Estimated by a model fitted to DFT

When the Nb_Hf–W_Hf complex in monoclinic HfO2 is calculated with surrogate HSE (remark: shallow levels aren't counted), the (0/-1) thermodynamic transition level above the valence band edge is 4.49 eV.
We ran surrogate HSE on the Lu_Ga–F_i complex in wurtzite GaN (remark: shallow levels aren't counted) and found that its (+1/0) thermodynamic transition level above the valence band edge is 0.58 eV.